| Crystal | Symmetry | Theory | Remark | κ_min [W/m-K] |
|---|---|---|---|---|
| Lu5Ti3O13 | P-4m2 | ML-DFT-r2SCAN | - | 1.2 |
| Zn5PtPd4 | P4/mmm | ML-DFT-r2SCAN | probably metallic, and in good metals electrons carry most of the heat | 0.9 |
| ZnAgInSi2 | I-4m2 | ML-DFT-r2SCAN | probably metallic, and in good metals electrons carry most of the heat | 0.66 |
| Ba5Ir3O12 | P-62m | ML-DFT-r2SCAN | probably metallic, and in good metals electrons carry most of the heat | 0.8 |
| BaB4 | P4/mbm | ML-DFT-r2SCAN | probably metallic, and in good metals electrons carry most of the heat | 1.7 |
| BeCaGe | Pnma | ML-DFT-r2SCAN | - | 1.1 |
| Ca10Mn4Zn6Ni5 | Immm | ML-DFT-r2SCAN | probably metallic, and in good metals electrons carry most of the heat | 0.68 |
| Ba10Ga6C | P-31m | ML-DFT-r2SCAN | probably metallic, and in good metals electrons carry most of the heat | 0.27 |
| Cu2MnSnSe2S2 | C2 | ML-DFT-r2SCAN | - | 0.63 |
| CoNiTa2 | P4/mmm | ML-DFT-r2SCAN | probably metallic, and in good metals electrons carry most of the heat | 0.9 |
| GaCu7Si3Pt | P-1 | ML-DFT-r2SCAN | probably metallic, and in good metals electrons carry most of the heat | 1.0 |
| Ba2YInO5 | Cmc21 | ML-r2SCAN+U | - | 0.82 |
| RbYb(SO4)2 | P2/c | ML-r2SCAN+U | - | 0.79 |
| La2Nb3Ga8Co9Rh | R3m | ML-DFT-r2SCAN | probably metallic, and in good metals electrons carry most of the heat | 1.0 |
| Lu3Pu3V2ZnO18 | P-1 | ML-r2SCAN+U | - | 1.0 |
| Ba6CuRu2Se2O18 | P2_1 | ML-DFT-r2SCAN | - | 0.9 |